Rough figures, taken from calculations and perturbed at random

formula, space group, system, theory, remark, pair binding energy (energy cost of separating the pair) for neutral pair from neutral constituents [eV]
wurtzite GaN, P63mc, In on Ga's site next to Mg on Ga's site, approximate DFT-HSE06, a level of In_Ga–Mg_Ga(0) may be missing, 0.18
baddeleyite-type HfO₂, -, scandium-fluorine pair (Sc_Hf–F_O), approximate DFT-HSE06, -, 5.27